Estimates for ideal, clean interfaces

C(110) (Fd-3m) grown on RbI(110) (Fm-3m) was studied in surrogate r²SCAN+rVV10, where its work of separation equals 0.36 J/m^2.

InI(010) (Cmcm) grown on Ca4Sb2O(001) (I4/mmm) was studied in surrogate r²SCAN+rVV10, where its work of separation equals 0.59 J/m^2.

Within surrogate r²SCAN+rVV10, Y2SiO5(11-1) (C2/c) grown on LaCuOSe(101) (P4/nmm) is found to have a work of separation of 1.33 J/m^2.

I-42m Cu2CdSiTe4(001) on Pm-3m KHgF3(100) was studied in surrogate r²SCAN+rVV10, where its work of separation equals 0.81 J/m^2.